Surrogate-model predictions

Within estimated DFT-HSE06, a Ge-on-Si substitution next to a Sb-on-Si substitution (Ge_Si–Sb_Si) in 4H-SiC is found to have a binding energy (positive if they attract) (Fermi level at the valence band's top) of -0.07 eV.
Interstitial N next to interstitial Ni in wurtzite AlN (P63mc) was studied in ML-predicted DFT-HSE06, where its binding energy (positive if they attract) (N_i(-3) + Ni_i(0) → N_i–Ni_i(-3)) equals 1.09 eV.
Within estimated DFT-HSE06, La on Zr's site next to interstitial Co in monoclinic ZrO2 (P21/c) is found to have a binding energy (positive if they attract) (La_Zr(0) + Co_i(+3) → La_Zr–Co_i(+3)) of 0.47 eV.
Within ML-DFT-HSE06, a Mg-on-Ga substitution next to a vacancy on the Ga sublattice (Mg_Ga–V_Ga) in GaN is found to have a binding energy (positive if they attract) (Mg_Ga(-1) + v_Ga(-2) → Mg_Ga–v_Ga(-3)) of -0.62 eV.